Machine-learning estimates for known or invented materials (not simulated directly)

cesium silver erbium bromide Cs2AgErBr6 in #225 by ML-r²SCAN → ε∞ 3.37